Machine-learning estimates for possibly hypothetical materials:

a F-43m HfPdSn (110)/I4₁/amd BaCu₂O₂ (001) stack was studied in ML-r2SCAN+rVV10 (remark: this method failed a lab check), where its work of separation equals 2.11 J/m^2.
a Fm-3m Al (100)/Pm-3m NdB₆ (111) stack was studied in ML-r2SCAN+rVV10 (remark: this method failed a lab check), where its work of separation equals 1.51 J/m^2.
Within ML-r2SCAN+rVV10, an I4/mmm CaO₂ (001)/Fm-3m GeTe (100) stack (remark: this method failed a lab check) is found to have a work of separation of 0.55 J/m^2.
Within ML-r2SCAN+rVV10, a Fm-3m Ir (100)/P4₂/mnm RuO₂ (110) stack, fit 2 (remark: this method failed a lab check) is found to have a work of separation of 2.60 J/m^2.
Within ML-r2SCAN+rVV10, a Cmcm Pd₃S (001)/I4/mmm Ba₂ZrO₄ (001) stack (remark: this method failed a lab check) is found to have a work of separation of 1.25 J/m^2.
an I4/mmm Bi₂O₂Se (103)/Fm-3m Ni (111) stack was studied in ML-r2SCAN+rVV10 (remark: this method failed a lab check), where its work of separation equals 1.76 J/m^2.
Within ML-r2SCAN+rVV10, a Fm-3m Pt (110)/P6₃/mmc BaAgP (11-20) stack (remark: this method failed a lab check) is found to have a work of separation of 3.03 J/m^2.
a Cmcm SnSe (010)/F-43m NbRuSb (110) stack was studied in ML-r2SCAN+rVV10 (remark: this method failed a lab check), where its work of separation equals 1.39 J/m^2.
Within ML-r2SCAN+rVV10, a Fm-3m TiN (100)/P6₃/mmc Lu (0001) stack, fit 2 (remark: this method failed a lab check) is found to have a work of separation of 2.63 J/m^2.
Within ML-r2SCAN+rVV10, a Pmmn Ag₃Sn (001)/I4/mmm Sr₂TiO₄ (001) stack (remark: this method failed a lab check) is found to have a work of separation of 0.76 J/m^2.
Within ML-r2SCAN+rVV10, Fd-3m NdMg2(100) on P63/mmc MoSe2(0001) (remark: this method failed a lab check) is found to have a work of separation of 0.96 J/m^2.
a P6₃/mmc Os (0001)/F-43m BeS (110) stack was studied in ML-r2SCAN+rVV10 (remark: this method failed a lab check), where its work of separation equals 1.61 J/m^2.
a P6/mmm TaB₂ (0001)/P4/mmm SrNb₄O₆ (001) stack was studied in ML-r2SCAN+rVV10 (remark: this method failed a lab check), where its work of separation equals 2.07 J/m^2.
a P4₂/mnm SnO₂ (101)/P-3m1 La₂O₃ (0001) stack was studied in ML-r2SCAN+rVV10 (remark: this method failed a lab check), where its work of separation equals 1.88 J/m^2.
a Fm-3m Au (100)/F-43m CdSe (110) stack, fit 2 was studied in ML-r2SCAN+rVV10 (remark: this method failed a lab check), where its work of separation equals 0.99 J/m^2.
Within ML-r2SCAN+rVV10, a Fm-3m Rh (100)/I4/mmm Sr₂ZnN₂ (001) stack, fit 2 (remark: this method failed a lab check) is found to have a work of separation of 1.51 J/m^2.
a Fm-3m GeTe (111)/P6₃mc ZnO (10-10) stack was studied in ML-r2SCAN+rVV10 (remark: this method failed a lab check), where its work of separation equals 0.88 J/m^2.
a Fddd Sc₂Se₃ (001)/R-3c Al₂O₃ (01-12) stack, fit 2 was studied in ML-r2SCAN+rVV10 (remark: this method failed a lab check), where its work of separation equals 0.92 J/m^2.
a Fm-3m PbSe (110)/Fm-3m MgS (100) stack was studied in ML-r2SCAN+rVV10 (remark: this method failed a lab check), where its work of separation equals 0.37 J/m^2.
Within ML-r2SCAN+rVV10, a Pnma Ir₂Si (001)/F-43m ZnS (110) stack (remark: this method failed a lab check) is found to have a work of separation of 1.41 J/m^2.
Im-3m Li(100) on I4/mmm TaNi2(001) was studied in ML-r2SCAN+rVV10 (remark: this method failed a lab check), where its work of separation equals 2.54 J/m^2.
an Im-3m Li (100)/Fm-3m VN (100) stack was studied in ML-r2SCAN+rVV10 (remark: this method failed a lab check), where its work of separation equals 1.65 J/m^2.
Within ML-r2SCAN+rVV10, a P6₃/mmc Co (0001)/P4/nmm NaMgAs (001) stack (remark: this method failed a lab check) is found to have a work of separation of 0.86 J/m^2.
a Fm-3m CaSe (100)/P4₂/mnm MnF₂ (100) stack was studied in ML-r2SCAN+rVV10 (remark: this method failed a lab check), where its work of separation equals 0.69 J/m^2.
a P2₁3 PtAl (100)/F-43m SiC (110) stack was studied in ML-r2SCAN+rVV10 (remark: this method failed a lab check), where its work of separation equals 2.69 J/m^2.
an Imm2 Cu₂GeTe₃ (121)/Cmcm Zr₃AlN (021) stack was studied in ML-r2SCAN+rVV10 (remark: this method failed a lab check), where its work of separation equals 2.55 J/m^2.
Within ML-r2SCAN+rVV10, a Pm-3m BaNbO₃ (110)/I-42d CuGaSe₂ (110) stack (remark: this method failed a lab check) is found to have a work of separation of 1.14 J/m^2.
Within ML-r2SCAN+rVV10, a Fm-3m Au (111)/R-3m RbHoSe₂ (0001) stack (remark: this method failed a lab check) is found to have a work of separation of 0.46 J/m^2.
Within ML-r2SCAN+rVV10, P63/mmc Tl(10-10) on I4/mmm Cs2HgO2(001) (remark: this method failed a lab check) is found to have a work of separation of 0.29 J/m^2.
Within ML-r2SCAN+rVV10, a Fm-3m BaO (100)/P-62m Pd₂Si (11-21) stack (remark: this method failed a lab check) is found to have a work of separation of 1.16 J/m^2.
Within ML-r2SCAN+rVV10, Pmmn CuTe(001) on Ia-3d Y3Al5O12(100) (remark: this method failed a lab check) is found to have a work of separation of 0.37 J/m^2.
Within ML-r2SCAN+rVV10, a C2/m NbSb₂ (10-1)/Ibam Ba₂ZnBi₂ (010) stack (remark: this method failed a lab check) is found to have a work of separation of 0.72 J/m^2.